Surrogate-model predictions for possibly hypothetical materials:

Bi2Sc4O9 in Pbam by ML-r²SCAN+U -> ⟨ω_ph⟩ 337 1/cm